Estimated by a model fitted to DFT

formula; symmetry; case; method; E_bind (Zr_Hf (q = 0) + Fe_i (q = -1) -> (Zr_Hf–Fe_i) (q = -1), positive = bound) [eV]
HfO2; Pca21; Zr on Hf's site next to interstitial Fe; estimated HSE; 0.2